Estimates, from a fitted model

For each compound: ML-estimated κ_L [W/(m K)]; ML-estimated Young's modulus E [GPa]
Ti₀.₀₂₅₈Nb₀.₈₃₄₂NiSb | 4.0, 160
AlPrS₃ (Pna2₁, no. 33) | 2.0, 90
Nb₀.₈Co₀.₉₂Ir₀.₀₈Sb | 3.5, 190
BiSnTe₃ | 0.58, 42
ZrCo₀.₈Ni₀.₂Sn | 4.7, 180